Surrogate-model predictions for real and hypothetical materials (not simulated directly).

amorphous Co42Si21B31Ta6 by ML-DFT-r2SCAN (remark: a learned potential made the glass) -> density 7.65 g/cm3
amorphous In41Ni30Sc21Zn8 oxide by ML-r2SCAN+rVV10 (remark: a learned potential made the glass) -> density 5.88 g/cm3
amorphous Ti55Zr28Si17 oxide by ML-r2SCAN+rVV10 (remark: a learned potential made the glass) -> density 4.08 g/cm3
amorphous Si72Ca28 oxynitride with 30% N by ML-r2SCAN+rVV10 (remark: a learned potential made the glass) -> density 2.75 g/cm3
amorphous Al20Sb9Se38Ti33 by ML-r2SCAN+rVV10 (remark: a learned potential made the glass) -> density 4.41 g/cm3
amorphous Fe78P16Ta6 by ML-DFT-r2SCAN (remark: a learned potential made the glass) -> density 8.08 g/cm3
amorphous As27Ge21Se52 by ML-r2SCAN+rVV10 (remark: a learned potential made the glass) -> density 4.38 g/cm3
amorphous Sb12Ge6Se29Zr53 by ML-r2SCAN+rVV10 (remark: a learned potential made the glass) -> density 6.27 g/cm3
amorphous 63HfO2–21.2La2O3–15.8Al2O3 (mol%) by ML-r2SCAN+rVV10 (remark: a learned potential made the glass) -> density 7.16 g/cm3
amorphous 41.7In2O3–48.5HfO2–9.8Ga2O3 (mol%) by ML-r2SCAN+rVV10 (remark: a learned potential made the glass) -> density 7.54 g/cm3
amorphous Y51Se49 by ML-r2SCAN+rVV10 (remark: a learned potential made the glass) -> density 5.15 g/cm3
amorphous Zn51P25Ga13W11 oxide by ML-r2SCAN+rVV10 (remark: a learned potential made the glass) -> density 4.78 g/cm3
amorphous Hf50La43Zr7 oxynitride with 10% N by ML-r2SCAN+rVV10 (remark: a learned potential made the glass) -> density 7.72 g/cm3
amorphous Zr82B11Hf7 by ML-DFT-r2SCAN (remark: a learned potential made the glass) -> density 6.90 g/cm3
amorphous Al83Si17 oxynitride with 35% N by ML-r2SCAN+rVV10 (remark: a learned potential made the glass) -> density 3.07 g/cm3
amorphous Sb39Se61 by ML-r2SCAN+rVV10 (remark: a learned potential made the glass) -> density 5.20 g/cm3
amorphous 53Ta2O5–47Nb2O5 (mol%) by ML-r2SCAN+rVV10 (remark: a learned potential made the glass) -> density 5.81 g/cm3
amorphous 40.7TeO2–16.3Y2O3–22.1ZnO–20.9SiO2 (mol%) by ML-r2SCAN+rVV10 (remark: a learned potential made the glass) -> density 4.95 g/cm3
amorphous Zn48In29As13Al10 oxide by ML-r2SCAN+rVV10 (remark: a learned potential made the glass) -> density 5.62 g/cm3
amorphous 71.6CaO–13.6Ta2O5–14.8TiO2 (mol%) by ML-r2SCAN+rVV10 (remark: a learned potential made the glass) -> density 4.62 g/cm3
amorphous 59SiO2–15.6Ta2O5–25.4HfO2 (mol%) by ML-r2SCAN+rVV10 (remark: a learned potential made the glass) -> density 5.03 g/cm3
amorphous 67TiO2–23GeO2–10WO3 (mol%) by ML-r2SCAN+rVV10 (remark: a learned potential made the glass) -> density 4.25 g/cm3
amorphous Ag95Cu5 oxide by ML-r2SCAN+rVV10 (remark: a learned potential made the glass) -> density 7.73 g/cm3
amorphous 52.9ZrO2–17.6Al2O3–29.4SiO2 (mol%) by ML-r2SCAN+rVV10 (remark: a learned potential made the glass) -> density 4.04 g/cm3